Machine-learning estimates, not calculations

Pm-3m TmMg(100) on F-43m GaP(110) was studied in ML-r²SCAN+rVV10 (remark: this method failed a lab check: work of separation), where its work of separation equals 2.6 J/m².

Within ML-r²SCAN+rVV10, NaScO2(10-14) deposited on PrOBr(001) is found to have a work of separation of 0.3 J/m².

Zn(0001) deposited on AgCl(100) was studied in ML-r²SCAN+rVV10 (remark: this method failed a lab check: work of separation), where its work of separation equals 0.8 J/m².

MgAg(111) deposited on ThN(111) was studied in ML-r²SCAN+rVV10, where its work of separation equals 2.2 J/m².

MgPd(100) deposited on Mo(111) was studied in ML-r²SCAN+rVV10, where its work of separation equals 3.7 J/m².

Within ML-r²SCAN+rVV10, Fm-3m Pt(111) on Pnnm CaCl2(100) (remark: this method failed a lab check: work of separation) is found to have a work of separation of 0.7 J/m².

Pd(111) deposited on TmIn3(110) was studied in ML-r²SCAN+rVV10, where its work of separation equals 3.5 J/m².

Within ML-r²SCAN+rVV10, In(101) deposited on K2PdCl6(111) (remark: this method failed a lab check: work of separation) is found to have a work of separation of 0.7 J/m².

PtSn2(111) deposited on TaO2(100) was studied in ML-r²SCAN+rVV10, where its work of separation equals 0.4 J/m².

Within ML-r²SCAN+rVV10, Pb2O3(10-2) deposited on PbZrO3(011) is found to have a work of separation of 1 J/m².

Within ML-r²SCAN+rVV10, HfRu(100) deposited on PtSb(10-11) is found to have a work of separation of 4.3 J/m².

Fm-3m Cu(111) on I-4 Ti3Ge(101) was studied in ML-r²SCAN+rVV10, where its work of separation equals 3.2 J/m².

Within ML-r²SCAN+rVV10, FeP2(101) deposited on Cu2ZnSnS4(100) is found to have a work of separation of 1.3 J/m².

Tl(0001) on TiO2(001) (brookite structure) was studied in ML-r²SCAN+rVV10 (remark: this method failed a lab check: a work of adhesion's change between two substrates), where its work of separation equals 0.5 J/m².

Within ML-r²SCAN+rVV10, Fm-3m Ag(100) on P63/mmc Co(10-10) is found to have a work of separation of 2.5 J/m².

InF3(0001) deposited on AlAsO4(0001) was studied in ML-r²SCAN+rVV10, where its work of separation equals 1.3 J/m².